Formula, Symmetry, System, Theory, Result
RhHfSbO6, P312, -, ML-r2SCAN, "average LTC at 300 K excluding isotope scattering, from r2SCAN Boltzmann transport calculations 19.7 W m-1 K-1"
H14C13NO3F7, P-1, -, ML-r2SCAN, "average LTC at 300 K excluding isotope scattering, from r2SCAN Boltzmann transport calculations 1.14 W m-1 K-1"
Ca2ScTaO6, P21/c, at 300 K, ML-r2SCAN, isotope-pure lattice thermal conductivity (LTC) 5.1 W m-1 K-1
CuHgMnAlSe4, I-4, temperature: 300, ML-r2SCAN, "average LTC at 300 K excluding isotope scattering, from r2SCAN Boltzmann transport calculations 1.24 W m-1 K-1"
UTiO5, C2/c, at 300 K, ML-r²SCAN+U, isotope-pure lattice thermal conductivity (LTC) 4.0 W m-1 K-1
Ag3Sn3Ge2P6, I-43m, -, ML-r2SCAN, "average LTC at 300 K excluding isotope scattering, from r2SCAN Boltzmann transport calculations 0.85 W m-1 K-1"
Li24BeCd3O16, Pmmn, at 300 K, ML-r2SCAN, isotope-pure lattice thermal conductivity (LTC) 3.5 W m-1 K-1
KCo2O3, R-3m, -, ML-r2SCAN, "average LTC at 300 K excluding isotope scattering, from r2SCAN Boltzmann transport calculations 17.5 W m-1 K-1"
NdTaO4, P2/c, at 300 K, ML-r2SCAN, isotope-pure lattice thermal conductivity (LTC) 7.5 W m-1 K-1
ZnGa2Te4, P-42m, at 300 K, ML-r²SCAN+rVV10, isotope-pure lattice thermal conductivity (LTC) 7.1 W m-1 K-1
CsMn2V2O7Cl, Pma2, at 300 K, ML-r²SCAN+U, isotope-pure lattice thermal conductivity (LTC) 0.87 W m-1 K-1
Ac2Zn4H4SO12, P21, at 300 K, ML-r2SCAN, isotope-pure lattice thermal conductivity (LTC) 1.68 W m-1 K-1